* Cs6Fe9Ge3O20 (space group P21): ML-r2SCAN+U formation energy from the elements -1.8 eV atom⁻¹
* LiY2O3 (space group Immm, #71), neutral Li monovacancy, Li-rich chemical potentials: ML-DFT-r2SCAN formation energy 0.9 eV
* In2As2Pt5Au5 (space group Fmm2): ML-DFT-r2SCAN Drude plasma frequency 4.1 eV
* ordered Ga2.875Sc0.125BN4 (space group P1, #1): ML-DFT-HSE06 estimated electronic band gap 3.8 eV
* a-Si32.6B3.6O49.7N14: ML-r2SCAN with HSE06's shift (remark: a learned potential made the glass; this method failed a lab check) estimated Tauc bandgap Eg 5.7 eV
* YF3 (space group P63/m), Hf on Y's site: ML-DFT-HSE06 (remark: further charges may be stable) (-/0) acceptor level above the valence band 9.1 eV
* amorphous Si54Ta29Al17 oxynitride with 24% N: ML-DFT-r2SCAN (remark: a learned potential made the glass) estimated bandgap with tail states 2.7 eV
* cubic CoAl(100) on top of orthorhombic Si2N2O(110): ML-r2SCAN+rVV10 with HSE06 band edges (remark: this method failed a lab check) ΦBn 3.7 eV
* Pb(001)–W-terminated CuAl2-type W2B(001) interface: ML-r2SCAN+rVV10 (remark: this method failed a lab check) work of separation W_sep 2.4 J m-2
* (221) FePt3 surface (space group Pm-3m, #221): ML-DFT-r2SCAN WF 5.0 eV
* Hf on AlGaN2(10-10): ML-DFT-r2SCAN interfacial energy per unit area (γ_int) -2.2 J m-2
* (10-14) ordered Si0.5Ge1.5MoN4 surface (space group R-3, #148): ML-DFT-r2SCAN ionization potential 4.9 eV
* Zr (space group P63/mmc), dilute Pt solute: ML-DFT-r2SCAN impurity solution energy relative to its pure element -1.3 eV
* amorphous Ag5Se81Te14: ML-r2SCAN+rVV10 (remark: a learned potential made the glass) E 16 GPa
* boron in molybdenum at 400 K: ML-DFT-r2SCAN ΔG_seg at grain boundaries -3.0 eV
* (21-3) KIn2HgPS6 surface (space group P-1, #2): ML-DFT-r2SCAN ionization potential 5.6 eV
* Cs9Rb3Br8O2 (space group P-1): ML-r2SCAN+rVV10 shear elastic modulus 6 GPa
* CaTiTa metallic glass (atomic ratio Ca:Ti:Ta = 49:37:14): ML-DFT-r2SCAN (remark: a learned potential made the glass) gravimetric density 3.5 g/cc
* AgHg2AlTe4 (space group I-4, #82), silver–mercury anti-site defect pair, charge: 0: ML-DFT-r2SCAN antisite pair formation energy (nearby sites) 0.2 eV
* amorphous SiO2/HfO2 with a mixed-oxide dipole layer (75% Cs, 25% Sr): ML-DFT-r2SCAN (remark: a learned potential made the glass; this method failed a lab check; the HfO2 is largely crystalline) ΔVth -2.06 V
* NaBiTeS (space group R3m): ML-r2SCAN+rVV10 bulk modulus B0 38 GPa
* amorphous Y58Sb34Mg8 oxynitride with 30% N: an ML model of a learned potential specific mass 5.0 g/cc
* KAuPSe2S (space group C2/m, #12), temperature: 300: ML-DFT-r2SCAN isotope-pure κph at T = 300 K, averaged over directions (BTE, r2SCAN) 0.5 W/m·K
* Zr4InC2S (space group P-6m2, #187): ML-DFT-r2SCAN Drude plasma frequency 3.2 eV
* Ag2MgSiS4 (space group I-42m), Si on Mg's site, in the growth that favours it most: ML-r2SCAN+rVV10 with HSE06 band edges (remark: further charges may be stable) defect formation enthalpy with the Fermi energy at midgap 2.1 eV
* a-Hf19.6Zr11.5Al2.7O66.2: ML-r2SCAN+rVV10 (remark: a learned potential made the glass) E_form -3.7 eV atom⁻¹
* KTa0.5Sb0.5O3/SrGeO3 on LaInO3(001): an ML model of a dielectric-dependent hybrid + SOC (remark: this method failed a lab check) conduction band step from KTa0.5Sb0.5O3 to SrGeO3 -2.0 eV
* a-Al19.2Sr13.1Hf8.6O59.1: ML-r2SCAN+rVV10 (remark: a learned potential made the glass) E_form -3.4 eV atom⁻¹
* orthorhombic CoAsS(010) grown on orthorhombic RuP2(010): ML-r2SCAN+rVV10 with HSE06 band edges valence band step from RuP2 to CoAsS 0.0 eV
* La2Ge3Si (space group Imm2), neutral Ge vacancy, Ge-rich: ML-DFT-r2SCAN formation energy 0.1 eV
* Cs3LaI6 (space group P42/m, #84): ML-r2SCAN and r2SCAN+rVV10 high-frequency dielectric constant 3.3
* a-GeTeSe (atomic ratio Ge:Te:Se = 5:87:8): ML-r2SCAN+rVV10 (remark: a learned potential made the glass) E 19 GPa